Estimated by a model fitted to DFT

crystal	functional	remark	work of separation [J/m^2]
Ibam SiS2(100)/Pnma LaFeO3(110) junction	ML-predicted r²SCAN+rVV10	-	0.78
I4/m Nb5Se4(100) on R-3c AlF3(11-20)	ML-predicted r²SCAN+rVV10	this method failed a lab check: work of separation	0.7
Pnma SrNbO3(101)/Pm-3m Mg3NF3(100) junction	ML-predicted r²SCAN+rVV10	this method failed a lab check: work of separation	2.89
I4/mmm SrGa4(103) on I-43d Bi4Si3O12(110)	ML-predicted r²SCAN+rVV10	this method failed a lab check: work of separation	0.95